Calculated results with some random noise added

Task: estimate the approximate HSE06 result for P substituting N and migrating via a N vacancy [+1] in Si3N4 (P63/m) (β-phase) (remark: At the highest saddle the closed shell isn't the lowest electronic state).
Answer: hopping barrier for long-range diffusion (along [0 0 1]) 5.21 eV

Q: What does approximate HSE06 give for Cr_i(+1) in ZnSe (F-43m) (zinc-blende, unpaired electrons: 5)?
A: The rate-limiting migration barrier (in all three dimensions) is 0.55 eV.

Task: estimate the approximate HSE06 result for the O_i defect with the N_i defect as its nearest neighbour in 4H-SiC (remark: N_i–O_i can rearrange into a lower defect; N_i can rearrange into a lower defect).
Answer: binding energy for E_F pinned at the conduction band's bottom 1.07 eV

Q: What does approximate HSE06 give for the Ga_Ti-Nb_Ti pair in rutile TiO2 (remark: sensitive to the host's soft mode)?
A: The binding energy associated with Ga_Ti(-1) + Nb_Ti(+1) → Ga_Ti–Nb_Ti(0) is 0.47 eV.

Q: What does approximate HSE06 give for vacancy-mediated Al_Hf (V_Hf partner), q = -5 in HfO2 (polar orthorhombic) (remark: The guest and the vacancy have formal charges of one sign, so they may repel, and be kept together only by the definition)?
A: The energy barrier for diffusion (excluding formation) (along [0 0 1]) is 2.04 eV.

Task: estimate the approximate r2SCAN result for diffusing Sb interstitials in charge state -1 in CaF2 (Fm-3m) (fluorite-type) (remark: The lowest form's or the saddle's largest moves, in the smaller cell and then in HSE06, add up to over 0.8 Å, so HSE06's value is less sure).
Answer: migration barrier (in all three dimensions) 0.17 eV

Q: What does approximate HSE06 give for zinc replacing a silicon atom next to interstitial silicon in diamond cubic Si (Fd-3m) (remark: Zn_Si–Si_i(+1) has rearranged away from the named sites; Zn_Si–Si_i(0) has rearranged away from the named sites)?
A: The thermodynamic charge transition level (+1/0) from the valence band is 1 eV.

Q: What does approximate HSE06 give for the 1NN complex of one Sc atom in place of a host Ga atom with an extra N atom between lattice sites in wurtzite GaN?
A: The binding energy for Sc_Ga(0) + N_i(0) → Sc_Ga–N_i(0) is 0.85 eV.

Task: estimate the approximate HSE06 result for the nearest-neighbour pair of a vacant C site and B occupying one C site in diamond.
Answer: charge-neutral pair binding energy 3.52 eV

Task: estimate the approximate HSE06 result for a complex of C on the O sublattice and Ge substituting for Si at nearest-neighbour separation in α-quartz SiO2 (remark: C_O–Ge_Si(+3) can rearrange into a lower defect; C_O–Ge_Si(+3) has rearranged away from the named sites; C_O–Ge_Si(+3) may not be converged; C_O–Ge_Si(+2) has rearranged away from the named sites; C_O–Ge_Si can rearrange into a lower defect; the host may rearrange around C_O–Ge_Si(+3)).
Answer: ε(+3/+2) referenced to the valence band edge 0.04 eV

Q: What does approximate HSE06 give for Si on Zr's site next to a vacancy of O in monoclinic ZrO2 (P21/c)?
A: The pair binding energy (Si_Zr(0) + v_O(0) → Si_Zr–v_O(0)) is 0.38 eV.

Q: What does approximate HSE06 give for a nearest-neighbor pair of substitutional F on the O sublattice and Ca at an Al site in α-Al2O3 (R-3c)?
A: The ε(+1/0) − E_V is 0.78 eV.

Task: estimate the approximate HSE06 result for the Sn-on-Ge substitution in the first coordination shell of a single F interstitial in zinc-blende SiGe (an ordered alloy) (remark: Sn_Ge(0) can rearrange into a lower defect; F_i(+1) can rearrange into a lower defect; F_i can rearrange into a lower defect).
Answer: binding energy (positive if they attract) (Sn_Ge(0) + F_i(+1) → Sn_Ge–F_i(+1)) 0.01 eV

Q: What does approximate HSE06 give for the nearest-neighbour configuration of Be at a site normally held by Al and a vacancy on the Al sublattice in w-AlN (remark: Be_Al–v_Al(+2) can rearrange into a lower defect; the host may rearrange around Be_Al–v_Al(+2); Be_Al–v_Al(+1) can rearrange into a lower defect; the host may rearrange around Be_Al–v_Al(+1); Be_Al–v_Al can rearrange into a lower defect)?
A: The distance of the +2/+1 level below the conduction band is 4.69 eV.

Task: estimate the approximate HSE06 result for a complex of an extra H atom between lattice sites and P on the Si sublattice at nearest-neighbour separation in orthorhombic Si2N2O (remark: P_Si–H_i(+2) is lower with its parts further apart).
Answer: binding energy when E_F lies at the valence band's top -0.5 eV

Q: What does approximate HSE06 give for the C_O-H_i complex in Hf0.5Zr0.5O2 in hafnia's polar orthorhombic form, with Hf and Zr in alternate (001) planes?
A: The ε(+3/+1) − E_V is 2.62 eV.